ML-HSE06 predicts that Zr(Y) in yttrium(III) selenide (Y2Se3) (Fddd) (remark: further charges may be stable) has a (+/0) charge transition level above the VBM of 1.83 eV.
ML-r²SCAN gives V(Cu)^{0} in FeCuGe (Pbcm) (Cu-rich growth conditions) a formation enthalpy of 0.43 eV.
ML-r2SCAN+rVV10 gives NbAu2(10-10)/WSe2(0001) (remark: this method failed a lab check) a work of separation W_sep of 1.38 J/m².
ML-r2SCAN+rVV10 with HSE06 band edges gives CuGaTe2(110) on CaV2O6(021) (C2221) a barrier height for holes going from CuGaTe2 to CaV2O6 of 3.57 eV.
ML-r2SCAN+rVV10 with HSE06 band edges predicts that CuAu(101) on a MgO(001) (rock salt type) substrate has an n-type Schottky barrier of 4.05 eV.
ML-r²SCAN predicts that Na2Al2Sn3O10·2H2O (Fdd2) (remark: without LO-TO splitting) has a highest-frequency Γ mode without LO–TO splitting of 3592 cm^-1.
ML-HSE06 predicts that the (150) surface of Ag2PdF5 (Immm) (from the bulk band edges) has an ionisation energy of 7.75 eV.
ML-HSE06 + spin-orbit coupling predicts that the interface of AlAs0.25Sb0.75 with AlAs0.4375Sb0.5625 (substrate: InP(001)) (remark: this method failed a lab check) has a barrier height for holes going from AlAs0.25Sb0.75 to AlAs0.4375Sb0.5625 of 0.22 eV.
ML-r²SCAN predicts that PrIn2SbTeAs (C2/m) has a compression modulus of 47.3 GPa.
ML-r2SCAN+rVV10 predicts that Mg2Cl3Br (C2/m) has a formation energy from the elements of -2.08 eV per atom.
ML-r²SCAN gives IrGa deposited on Si(100), with segregated F an interfacial energy γ of -0.67 J/m².
ML-r²SCAN gives NbPtSi deposited on GaSb(100) an interfacial energy γ of 1.10 J/m².
ML-r²SCAN gives Ni3Sn2Si (P21/c) a compression modulus of 132 GPa.
ML-r²SCAN predicts that LaCeN2 (R-3m) has a predicted bandgap energy of 0.00 eV.
ML-HSE06 + spin-orbit coupling predicts that the interface of Cd0.3125Mg0.6875S with AlAs0.5625P0.4375 (substrate: Zn0.125Mg0.875S(110)) (remark: this method failed a lab check) has a barrier height for electrons going from Cd0.3125Mg0.6875S to AlAs0.5625P0.4375 of 0.06 eV.
ML-r²SCAN gives TiTaMn (Imma) a shear modulus of elasticity of 78 GPa.
ML-r2SCAN+rVV10 gives Ba2NbScO6 (P21/c) an isotopically pure average lattice thermal conductivity at 300 K (r2SCAN, BTE) of 3.4 W/m-K.
ML-r²SCAN gives amorphous Si48P26W18In8 oxide (remark: a learned potential made the glass) a static relative permittivity of 5.57.
ML-r2SCAN+rVV10 with HSE06 band edges predicts that Zn(Ge) in Ag2CdGeSe4 (I-42m) (remark: further charges may be stable) has a (0/-) charge transition level above the VBM of 0.20 eV.
ML-r2SCAN+rVV10 gives Fd-3m MgCu2(110) on P-3m1 SrMg2N2(0001) (remark: this method failed a lab check) a work of separation W_sep of 1.58 J/m².
ML-HSE06 + spin-orbit coupling gives the interface of Al0.3125Ga0.6875As0.875Sb0.125 with In0.3125Ga0.6875P (substrate: GaAs(001)) (remark: this method failed a lab check) a barrier height for holes going from Al0.3125Ga0.6875As0.875Sb0.125 to In0.3125Ga0.6875P of 0.47 eV.
ML-r²SCAN predicts that SiB3As3 (R-3) (remark: without LO-TO splitting) has a highest-frequency Γ mode without LO–TO splitting of 854 cm^-1.
ML-r2SCAN+rVV10 with HSE06 band edges gives Pt(001) on a Si2N2O(110) (sinoite type) substrate an n-type Schottky barrier of 4.62 eV.
ML-r2SCAN+rVV10 gives tetragonal YSi2(103)/RbLaO2(10-14), fit 2 (remark: this method failed a lab check) a work of separation W_sep of 0.88 J/m².
ML-r²SCAN gives the (100) surface of ScWRh6 (P4/mmm) an E_vac − EF of 4.39 eV.
ML-r2SCAN+rVV10 with HSE06 band edges predicts that IrF3(01-12) on AlP(110) has a barrier height for holes going from IrF3 to AlP of 0.07 eV.
ML-r2SCAN with HSE06 band edges gives YTe deposited on AlSb(110) (remark: this method failed a lab check) an n-type Schottky barrier of 1.00 eV.
ML-r²SCAN gives Ca12Rh6Sb (P-6m2) a predicted bandgap energy of 0.00 eV.
ML-r²SCAN predicts that the (01-18) surface of CaInSbSe (R3m) has an ionisation energy of 4.40 eV.
an ML model of the study of a defect (r2SCAN, against HSE06's band edges, with one trapped carrier's self-interaction removed) predicts that Li(i) in tellurium dioxide (TeO2) (P212121) (remark: further charges may be stable) has a defect formation energy at mid-gap under the most favorable growth conditions of 0.72 eV.
ML-r²SCAN predicts that RbInWO4BrCl (C2/m) (temperature: 300) has an isotopically pure average lattice thermal conductivity at 300 K (r2SCAN, BTE) of 0.60 W/m-K.
ML-HSE06 gives the (130) surface of BiCa2O2(PO4) (Cmc21) (from the bulk band edges) an ionisation energy of 5.85 eV.